Surrogate-model predictions

Pnma Ni2Si(100) on P3221 SiO2(10-11) by estimated r2SCAN+rVV10 (remark: this method failed a lab check: work of separation) => separation work 1.98 J/m²
film of Ti₆Ge₅ (010) (Ibam) on YbSi₂ (101̄1) (P6/mmm) by estimated r2SCAN+rVV10 => separation work 2.26 J/m²
P6/mmm VB2(10-12) on F-43m TiCoSb(110) by estimated r2SCAN+rVV10 (remark: this method failed a lab check: work of separation) => separation work 3.14 J/m²
Fm-3m GeTe(110) on Fddd Sc2Te3(001) by estimated r2SCAN+rVV10 => separation work 0.8 J/m²
film of SrSnO₃ (010) (Pnma) on SiS₂ (010) (Ibam) by estimated r2SCAN+rVV10 => separation work 0.37 J/m²
film of TaC (100) (Fm3̄m) on RhTe (101̄1) (P6₃/mmc) by estimated r2SCAN+rVV10 => separation work 1.73 J/m²
film of K (100) (Im3̄m) on AlP (110) (F4̄3m) by estimated r2SCAN+rVV10 (remark: this method failed a lab check: work of separation) => separation work 0.7 J/m²
film of NbIr₃ (111) (Pm3̄m) on HfTe₂ (0001) (P3̄m1) by estimated r2SCAN+rVV10 => separation work 1.17 J/m²
P63/m Ti3Se4(10-10) on P-3m1 ZrTe2(0001) by estimated r2SCAN+rVV10 => separation work 0.89 J/m²
film of B₂O₃ (011̄1) (P3₁21) on HfO₂ (110) (Fm3̄m) by estimated r2SCAN+rVV10 => separation work 1.16 J/m²
Pm-3m YMg(100) on Fm-3m ScSe(100) by estimated r2SCAN+rVV10 => separation work 1.7 J/m²
P21/c Co2Al9(001) on Pm-3m BaZrO3(100) by estimated r2SCAN+rVV10 (remark: this method failed a lab check: work of separation) => separation work 1.83 J/m²
Ni (111) on Mo-terminated A15-type Mo₃Si (001) by estimated r2SCAN+rVV10 (remark: this method has passed no lab check, and failed one on pairs that react) => ideal work of separation (W_sep) 3.89 J/m²
Pnma Ni2Si(100) on P63/mmc Zr3Al3C5(0001) by estimated r2SCAN+rVV10 => separation work 3.32 J/m²
film of HgF₂ (110) (Fm3̄m) on Ge (110) (Fd3̄m) by estimated r2SCAN+rVV10 => separation work 2.4 J/m²
film of CuAu₃ (100) (Pm3̄m) on Ta₂B (001) (I4/mcm) by estimated r2SCAN+rVV10 => separation work 4.63 J/m²
film of GaP (100) (F4̄3m) on CaHBr (001) (P4/nmm) by estimated r2SCAN+rVV10 => separation work 0.34 J/m²
film of HoN (100) (Fm3̄m) on OsSb₂ (101) (Pnnm) by estimated r2SCAN+rVV10 => separation work 1.44 J/m²
Pm-3m TmTl(111) on Pm-3m TiTc(100) by estimated r2SCAN+rVV10 => separation work 3.28 J/m²
Fm-3m ThSe(100) on Pm-3m Ni3Si(100) by estimated r2SCAN+rVV10 => separation work 3.04 J/m²
P6422 TaSi2(0001) on I-42d MgGeP2(110) by estimated r2SCAN+rVV10 (remark: this method failed a lab check: work of separation) => separation work 1.88 J/m²
film of Zr₃Si (100) (P4₂/n) on NdZn (110) (Pm3̄m) by estimated r2SCAN+rVV10 => separation work 2.66 J/m²
film of Po (100) (Pm3̄m) on Ti₆O (0001) (P3̄1c) by estimated r2SCAN+rVV10 => separation work 2.75 J/m²
P-6m2 WN(10-10) on Pa-3 CuS2(110) by estimated r2SCAN+rVV10 => separation work 0.54 J/m²
Os(0001) on MoB2(01−12) (rhombohedral MoB2 structure) by estimated r2SCAN+rVV10 (remark: this method has passed no lab check, and failed one on pairs that react) => ideal work of separation (W_sep) 4.07 J/m²
Fe (110) on rhenium diboride-type ReB₂ (112̄0) by estimated r2SCAN+rVV10 (remark: this method has passed no lab check, and failed one on pairs that react) => ideal work of separation (W_sep) 4.84 J/m²
film of B₁₃C₂ (011̄2) (R3̄m) on Pt₂B (101̄0) (P6₃/mmc) by estimated r2SCAN+rVV10 => separation work 3.7 J/m²
P-3m1 Co2AlSi2(01-11) on Fm-3m ZrB12(100) by estimated r2SCAN+rVV10 => separation work 2.93 J/m²
film of Fe₄N (110) (Pm3̄m) on MgS (100) (Fm3̄m) by estimated r2SCAN+rVV10 (remark: this method failed a lab check: work of separation) => separation work 1.53 J/m²
film of SiTe₂ (0001) (P3̄m1) on Si (110) (Fd3̄m) by estimated r2SCAN+rVV10 (remark: this method failed a lab check: work of separation) => separation work 1.04 J/m²
film of AlN (101̄0) (P6₃mc) on FeAs₂ (010) (Pnnm) by estimated r2SCAN+rVV10 => separation work 1.61 J/m²
film of VB (111) (Cmcm) on Ba₂Nb₅O₉ (001) (P4/mmm) by estimated r2SCAN+rVV10 => separation work 2.06 J/m²